formula, method, mass density ρ_m [g/cm^3]
amorphous Ti38La32Si30 oxide, an ML model of a learned potential, 4.5
a-Si₁₇.₇Y₁₄.₈Ta₂.₈O₆₄.₇, an ML model of a learned potential, 4.1
amorphous Al63Ga37 oxide, an ML model of a learned potential, 3.5
a-Si₁₆.₇Sr₁₃.₆Ta₈.₅O₄₇.₁N₁₄.₁, an ML model of a learned potential, 4.6
amorphous Al50Sb46Ti4 oxynitride with 26% N, an ML model of a learned potential, 4.4
a-Ga₁₉.₄Ta₁₂.₇Zr₃.₂O₆₀.₃N₄.₅, an ML model of a learned potential, 5.6
a-Si₂₉.₂Mg₉.₇O₄₇N₁₄, an ML model of a learned potential, 2.6
"amorphous silicon-arsenic-selenium (11 at.% Si, 31 at.% As and 58 at.% Se)", an ML model of a learned potential, 3.8
amorphous Ta52Al26Sr22 oxide, an ML model of a learned potential, 5.9
amorphous Mn67Y33 oxide, an ML model of a learned potential, 4.1
"amorphous germanium-arsenic-selenium-sulfur (8 at.% Ge, 30 at.% As, 48 at.% Se and 14 at.% S)", an ML model of a learned potential, 3.9
a-Sr₂₈.₆Si₁₆.₈O₃₉.₃N₁₅.₃, an ML model of a learned potential, 4.0
a-Al₁₈.₄Sc₁₅.₆La₆O₆₀, an ML model of a learned potential, 4.0
a-Si₃₀.₆Mg₄.₂O₆₅.₃, an ML model of a learned potential, 2.2
"amorphous germanium-antimony-tellurium (29 at.% Ge, 12 at.% Sb and 59 at.% Te)", an ML model of a learned potential, 5.7
"amorphous arsenic-tellurium-selenium (51 at.% As, 14 at.% Te and 35 at.% Se)", an ML model of a learned potential, 4.6
amorphous La67Si33 oxide, an ML model of a learned potential, 5.2
a-Al₂₆.₇Sr₈.₁Si₅.₇O₅₉.₅, an ML model of a learned potential, 3.1
amorphous As25Ge11S43Se21, an ML model of a learned potential, 3.2
"amorphous germanium-silicon-tellurium-selenium-sulfur (27 at.% Ge, 5 at.% Si, 16 at.% Te, 44 at.% Se and 8 at.% S)", an ML model of a learned potential, 4.1
amorphous Si37Al33La30 oxynitride with 34% N, an ML model of a learned potential, 4.2
amorphous As28Ga21Te41Se10, an ML model of a learned potential, 5.1
a-Si₁₈.₃La₁₇.₉Al₄.₅O₃₇.₃N₂₁.₉, an ML model of a learned potential, 4.7
a-Al₁₈.₂Sc₁₃.₄Sr₁₁.₇O₅₂.₂N₄.₅, an ML model of a learned potential, 3.6
a-Al₂₁.₃Si₁₈.₉O₃₉.₄N₂₀.₃, an ML model of a learned potential, 2.8
amorphous arsenic-antimony (45 at.% As and 55 at.% Sb), an ML model of a learned potential, 5.6
"amorphous silicon-antimony-selenium (14 at.% Si, 26 at.% Sb and 60 at.% Se)", an ML model of a learned potential, 4.4
a-Y₂₄.₇Si₁₂.₇O₆₂.₅, an ML model of a learned potential, 4.4
amorphous Ge42Se58, an ML model of a learned potential, 4.5
a-Si₁₈.₅Mg₁₀.₂La₇.₅Ta₁.₅O₆₂.₃, an ML model of a learned potential, 3.7
"amorphous germanium-antimony-tellurium-selenium (41 at.% Ge, 8 at.% Sb, 7 at.% Te and 44 at.% Se)", an ML model of a learned potential, 4.8
a-Si₂₇.₂Al₉.₇La₁.₉O₃₉.₈N₂₁.₄, an ML model of a learned potential, 2.9